Surrogate-model predictions for real and hypothetical materials:

With ML-DFT-HSE06, we obtain for Si on Ga's site in Ga2AsP [R3m] (remark: further charges may be stable) a transition level above valence band (+1/0) of 1.85 eV.